hexagonal Rb2TiF6 (space group P63mc, #186); ML-DFT (r2SCAN); maximum g_33 over all directions: 42 mV m/N
orthorhombic ScAl2N3 (space group Cmc21, #36); ML-DFT (r2SCAN); effective LO phonon energy ħω_LO: 97.7 meV